Surrogate-model predictions

Formula, Space group, Case, Functional, Remark, Result
4H-SiC, P63mc, single Pd atom replacing Si in the first coordination shell of C substituting for Si, ML-HSE06, -, "energy lowering upon pairing, C_Si(0) + Pd_Si(0) → C_Si–Pd_Si(0) 0.38 eV"
alpha-quartz GeO2, P3121, substitutional Hf on the Ge sublattice paired with S in place of one O atom, ML-predicted HSE06, shallow levels aren't counted, thermodynamic +2/+1 level above the valence band 1.66 eV
wurtzite AlN, -, interstitial O next to interstitial O, surrogate HSE06, shallow levels aren't counted, -2/-4 thermodynamic level (from VBM) 4.35 eV
bixbyite In2O3, -, one Mo atom in place of a host In atom paired with Na at a site normally held by In at nearest-neighbour distance, estimated HSE06, -, binding energy (positive if they attract) (between neutral defects) 4.91 eV
alpha-Al2O3, R-3c, C on O's site next to interstitial K, surrogate HSE06, shallow levels aren't counted, transition level above valence band (+4/+3) 1.79 eV
hexagonal La2O3, P-3m1, "Ni_i interstitial beside an extra, interstitial H atom", ML-HSE06, -, binding energy with the Fermi level at the conduction band's bottom 0.1 eV
wurtzite GaN, -, V_Ga defect adjacent to one Be atom in an interstitial position, estimated HSE06, -, binding energy of the complex formed via v_Ga(-2) + Be_i(+2) → v_Ga–Be_i(0) 4.72 eV
monoclinic HfO2, P21/c, Ca substituting for Hf paired with substitutional Be on the Hf site at nearest-neighbour distance, estimated HSE06, -, binding energy of the neutral pair 1.64 eV
zinc-blende GaSb, -, "Mo substituting Ga and migrating via a Ga vacancy, q = +2", ML-r2SCAN, -, diffusion barrier 1.73 eV
ZrO2, -, "Mg_Zr with a neighbouring V_Zr, q = -6, tetragonal", ML-r2SCAN, -, long-range migration barrier 2.62 eV
zinc-blende ZnTe, -, single Cd atom replacing Zn and a single Al atom replacing Zn side by side, ML-estimated HSE06, -, fixed-charge binding energy (q = +1) 0.09 eV
cubic Sc2O3, -, W-on-Sc substitution adjacent to interstitial C, surrogate HSE06, -, reaction energy gain for W_Sc(+1) + C_i(0) → W_Sc–C_i(+1) 1.35 eV
zinc-blende CdTe, -, interstitial F in charge state -1, ML-predicted HSE06, -, migration energy 0.85 eV
zinc-blende ZnSe, -, Mn_Zn-V_Zn complex, ML-estimated HSE06, shallow levels aren't counted, transition level above valence band (-1/-2) 1.06 eV
anatase TiO2, -, interstitial F in charge state -1, ML-HSE06, -, migration barrier 0.55 eV
rock-salt MgO, -, Sc_Mg-Te_O pair, ML-predicted HSE06, -, binding energy (positive if they attract) (Sc_Mg(0) + Te_O(0) + e⁻ → Sc_Mg–Te_O(-1)) 0.62 eV
fluorite CaF2, -, complex of substitutional Al on the Ca sublattice and Zr in place of one Ca atom, surrogate HSE06, shallow levels aren't counted, -1/-2 thermodynamic level (from VBM) 9.08 eV
HfZrO4, -, "Ta_i^+2, ordered ferroelectric", surrogate r2SCAN, -, activation energy for migration 2.41 eV
litharge-type SnO, -, nearest-neighbor pair of Zr at a Sn site and a B atom occupying a Sn site, surrogate HSE06, shallow levels aren't counted, +1/0 thermodynamic level (from VBM) 0.36 eV
β-Ga2O3, -, +6 state of Te_i, ML-predicted HSE06, -, kinetic barrier to long-range diffusion 2.45 eV
diamond-cubic Ge, -, C at a site normally held by Ge as a nearest neighbour of a single Mn interstitial, surrogate HSE06, -, binding energy (positive if they attract) (C_Ge(0) + Mn_i(+1) → C_Ge–Mn_i(+1)) 0.29 eV
zinc-blende SiGe, F-43m, "Ag on the Ge sublattice with one As atom in place of a host Ge atom as its nearest neighbour, an ordered alloy", surrogate HSE06, shallow levels aren't counted, transition level below conduction band (+1/0) 0.94 eV
α-quartz SiO2, -, interstitial Cr next to interstitial Li, ML-predicted HSE06, shallow levels aren't counted, 0/-1 level below the conduction band minimum 0.67 eV
bulk 2H-WS2, -, "complex of silicon at a sulfur site and an extra, interstitial hydrogen atom", ML-HSE06, -, binding energy for all-neutral constituents 1.72 eV
h-BN, -, F_N substitution next to a hydrogen atom at an interstitial site, surrogate HSE06, -, reaction energy gain for F_N(+1) + H_i(-1) → F_N–H_i(0) 3.04 eV
wurtzite ZnO, -, Mg substituting for Zn next to Te in place of one O atom, ML-predicted HSE06, -, binding energy (positive if they attract) (Fermi level at the conduction band's bottom) -0.11 eV
ZrSiO4, -, "interstitial Se, q = 0, zircon-type", surrogate r2SCAN, -, energy barrier for diffusion (excluding formation) 0.37 eV
zinc-blende ZnS, -, Al on Zn's site next to interstitial N, estimated HSE06, -, binding energy with the Fermi level at the conduction band's bottom 1.04 eV
AlAs, -, "interstitial Ni with charge +2, zinc-blende", estimated r2SCAN, -, migration energy 0.78 eV
zinc-blende GaAs, -, nitrogen atom at an interstitial site beside iron replacing a gallium atom, surrogate HSE06, shallow levels aren't counted, transition level above valence band (-1/-2) 1.21 eV
wurtzite BeO, P63mc, P on the O sublattice immediately neighbouring Si occupying one Be site, ML-estimated HSE06, shallow levels aren't counted, transition level for -1/-3 relative to the VBM 8.84 eV
diamond, -, Be_i-F_i complex, ML-HSE06, shallow levels aren't counted, distance of the 0/-1 level below the conduction band 0.69 eV